{"formula": "Sr2As2S6", "sg": "P21/c", "case": "at 300 K", "xc": "ML-r2SCAN+rVV10", "lattice thermal conductivity (c) [W/(m K)]": 1.53}
{"formula": "Sr12Mo2Pb3O21", "sg": "Cmcm", "case": "T = 300 K", "xc": "ML-r2SCAN+U", "lattice thermal conductivity (c) [W/(m K)]": 1.48}
{"formula": "Lu7AlO12", "sg": "I212121", "case": "T = 300 K", "xc": "ML-DFT (r2SCAN)", "lattice thermal conductivity (c) [W/(m K)]": 9.6}
{"formula": "HfGeO4", "sg": "P1", "case": "T = 300 K", "xc": "ML-DFT (r2SCAN)", "lattice thermal conductivity (c) [W/(m K)]": 6.5}
{"formula": "Ag2ZrF6", "sg": "P-62m", "case": "T = 300 K", "xc": "ML-DFT (r2SCAN)", "lattice thermal conductivity (c) [W/(m K)]": 2.00}
{"formula": "AsIF8", "sg": "P21/m", "case": "T = 300 K", "xc": "ML-DFT (r2SCAN)", "lattice thermal conductivity (c) [W/(m K)]": 0.75}
{"formula": "CaSnV2O8", "sg": "P-3", "case": "at 300 K", "xc": "ML-DFT (r2SCAN)", "lattice thermal conductivity (c) [W/(m K)]": 1.56}
{"formula": "ordered Sr1.5Ca0.5Ge", "sg": "R3m", "case": "T = 300 K", "xc": "ML-DFT (r2SCAN)", "lattice thermal conductivity (c) [W/(m K)]": 1.13}
{"formula": "LuIn(AsO4)2", "sg": "I-4", "case": "T = 300 K", "xc": "ML-DFT (r2SCAN)", "lattice thermal conductivity (c) [W/(m K)]": 3.36}
{"formula": "MgGe5Se6", "sg": "C2", "case": "at 300 K", "xc": "ML-DFT (r2SCAN)", "lattice thermal conductivity (c) [W/(m K)]": 1.64}
{"formula": "ordered Sr0.75Ca0.25Se", "sg": "P4/mmm", "case": "T = 300 K", "xc": "ML-r2SCAN+rVV10", "lattice thermal conductivity (c) [W/(m K)]": 7.9}
{"formula": "Ti2CrAg3O7", "sg": "P21", "case": "T = 300 K", "xc": "ML-r2SCAN+U", "lattice thermal conductivity (c) [W/(m K)]": 2.78}
{"formula": "ZnBe4Se5", "sg": "I-4", "case": "at 300 K", "xc": "ML-r2SCAN+rVV10", "lattice thermal conductivity (c) [W/(m K)]": 27.1}
{"formula": "Ag2MgSnTe4", "sg": "I-42m", "case": "T = 300 K", "xc": "ML-r2SCAN+rVV10", "lattice thermal conductivity (c) [W/(m K)]": 0.81}
{"formula": "MgGaON", "sg": "Pca21", "case": "T = 300 K", "xc": "ML-DFT (r2SCAN)", "lattice thermal conductivity (c) [W/(m K)]": 69}
{"formula": "AgAl2SbTe2", "sg": "P4/m", "case": "T = 300 K", "xc": "ML-r2SCAN+rVV10", "lattice thermal conductivity (c) [W/(m K)]": 2.28}
{"formula": "ordered MoOBr0.5Cl2.5", "sg": "P21", "case": "T = 300 K", "xc": "ML-r2SCAN+U", "lattice thermal conductivity (c) [W/(m K)]": 0.83}
{"formula": "GdOF", "sg": "R-3m", "case": "at 300 K", "xc": "ML-DFT (r2SCAN)", "lattice thermal conductivity (c) [W/(m K)]": 5.2}
{"formula": "NdO2", "sg": "P-1", "case": "T = 300 K", "xc": "ML-DFT (r2SCAN)", "lattice thermal conductivity (c) [W/(m K)]": 4.0}
{"formula": "K4NdCo3O12", "sg": "R-3m", "case": "at 300 K", "xc": "ML-r2SCAN+U", "lattice thermal conductivity (c) [W/(m K)]": 1.63}
{"formula": "Be4OBr6", "sg": "P63mc", "case": "T = 300 K", "xc": "ML-r2SCAN+rVV10", "lattice thermal conductivity (c) [W/(m K)]": 2.82}
{"formula": "SrZn2F6", "sg": "P-31m", "case": "at 300 K", "xc": "ML-DFT (r2SCAN)", "lattice thermal conductivity (c) [W/(m K)]": 3.02}
{"formula": "Sr8Zr7VO24", "sg": "P-1", "case": "T = 300 K", "xc": "ML-DFT (r2SCAN)", "lattice thermal conductivity (c) [W/(m K)]": 2.86}
{"formula": "BaAlSiN3", "sg": "P21", "case": "T = 300 K", "xc": "ML-DFT (r2SCAN)", "lattice thermal conductivity (c) [W/(m K)]": 13.4}